Surrogate-model predictions

crystal	case	method	charge-neutral pair binding energy [eV]
zinc-blende GaSb	Cl substituting for Sb and F occupying one Sb site side by side	ML-predicted HSE06	1.08